Estimates, from a fitted model

# ML-estimated fundamental gap [eV]; ML-estimated room-temperature thermal conductivity [W/(m K)]; ML-estimated characteristic Debye temperature [K]; ML-estimated ΔH_f [eV/atom]; ML-estimated highest zone-centre phonon frequency [cm-1]
InSb0.98As0.02 0.17, 9.1, 210, -0.16, 189
LiRh3O5 1.64, 9.2, 390, -1.17, 635
NaEuH3 1.78, 4.12, 350, -0.54, 971
Rb2RuCl6 1.71, 0.82, 150, -1.51, 346
Cu1.9Ag0.1ZnSnS4 1.49, 3.27, 300, -0.59, 357
La0.4Y0.6H3 2.28, 3.82, 450, -0.62, 1578
Lu0.2Tm0.8VO4 3.67, 6.3, 420, -3.17, 900
KSbAu2S6 1.90, 0.93, 170, -0.35, 406